Estimates, from a fitted model

Columns: ML-estimated formation enthalpy per atom [eV/atom]; ML-estimated volume per atom [Å³/atom]; ML-estimated Young's modulus [GPa]; ML-estimated Debye temperature θ_D [K]
potassium lanthanum aluminum oxide K11La12Al3O28 = -3.09, 17.75, 94, 353
OI2 = -0.15, 28.6, 24.0, 135
KSb5W2O15 = -1.80, 15.05, 75, 289
lanthanum sulfide La2S = -1.52, 28.8, 76, 224
Cs2NaYbCl6 (Fm-3m) = -2.46, 30.3, 30.8, 185
Ge51Zr14 (P6/m) = -0.45, 18.08, 177, 398
LiAlH2CO5 = -2.07, 9.32, 77, 549
strontium cerium oxide Sr2Ce4O9 = -3.62, 15.71, 150, 385
CrPt5 = -0.14, 14.76, 242, 273
SbBrO = -1.13, 22.5, 36.8, 173
CoH2S2 = -0.34, 13.97, 42.0, 283
Ni-Mn compound Ni6Mn = -0.11, 11.30, 216, 451
tantalum cobalt oxide Ta2Co2O7 = -2.43, 11.17, 204, 447
MnTeO4 = -1.54, 12.21, 139, 431
sodium indium iron fluoride NaInFe3F13 = -2.62, 13.47, 65, 363
Mg2ZrGeO6 = -3.01, 10.53, 252, 652
SrPO3 = -3.07, 14.72, 84, 402
Sr3Al2Sn3O12 = -2.81, 12.55, 205, 516
K2Sm2SnF12 = -3.60, 14.99, 58, 295
LiSbH2OF6 = -2.19, 11.41, 35.4, 292
TbBr2F = -2.94, 24.4, 40.9, 182
Mg-Sn compound Mg2Sn3 = -0.17, 25.1, 41.3, 201
scandium bromide = -1.99, 30.5, 25.9, 165
lithium cesium oxide Li0.7Cs0.3O1.87 = -1.03, 14.27, 33.4, 264
iridium nickel sulfide IrNiS3 (R-3c) = -0.48, 15.46, 144, 311
Ba-Ga compound Ba5Ga3 = -0.37, 39.9, 22.0, 134
thallium(III) sulfide = -0.24, 25.8, 26.1, 142
silver gold bromide AgAuBr4 = -0.31, 28.5, 18.3, 121
Li-Dy compound Li12Dy = 0.01, 22.7, 11.1, 259
erbium phosphide Er2P (I4/mmm) = -1.20, 23.5, 120, 276
MoSeO5 = -1.46, 14.14, 56, 301
Pr3Si2O8F = -3.67, 13.33, 151, 449